Predictions of a model fitted to DFT for real and hypothetical materials (not first-principles results)

Q: What does ML-r²SCAN give for CsH2AsO4 (P21)?
A: The low-frequency dielectric constant is 5.98.

Task: estimate the ML-r²SCAN+rVV10 result for a hcp Os(10-10)/orthorhombic BaTiO3(100) junction (remark: this method failed a lab check).
Answer: work of separation per unit area 2.46 J m⁻²

Q: What does ML-HSE give for Ca2Ag(PO4)2 (P2_1/c, No. 14)?
A: The estimated Eg is 2.10 eV.

Q: What does ML-r²SCAN with HSE06 band edges give for a substitutional Zn impurity at the Ga site (Zn_Ga) in Ga11O15N (P1, No. 1) (in the growth environment that most promotes this defect) (remark: further charges may be stable)?
A: The formation energy (EF = Eg/2) is 1.96 eV.